Task: estimate the ML-r2SCAN and r2SCAN+rVV10 result for monoclinic MgSb₂Se₄ (C2/m, No. 12).
Answer: n_max − n_min 0.66

Task: estimate the ML-DFT-HSE06 result for Gd(SO3)Br (Pnma).
Answer: n_max − n_min 0.09

Task: estimate the ML-r2SCAN+rVV10 and HSE06 result for cubic cesium calcium tribromide (Pm-3m, No. 221).
Answer: n_max − n_min 0.00

Q: What does ML-r2SCAN and r2SCAN+rVV10 give for hexagonal Rb₂Te₂ (P6₃/mmc, No. 194)?
A: The n_max − n_min is 0.61.

Task: estimate the ML-DFT-HSE06 result for orthorhombic GeScAlS₄ (Imma, No. 74).
Answer: n_max − n_min 0.10

Q: What does ML-DFT-HSE06 give for orthorhombic SrLaAgS₃ (Cmcm, No. 63)?
A: The n_max − n_min is 0.11.

Task: estimate the ML-DFT-HSE06 result for tetragonal Ca₂NaSbO₆ (I4/m, No. 87).
Answer: n_max − n_min 0.06

Task: estimate the ML-DFT-HSE06 result for monoclinic NaScCoWO₆ (P2₁, No. 4).
Answer: n_max − n_min 0.08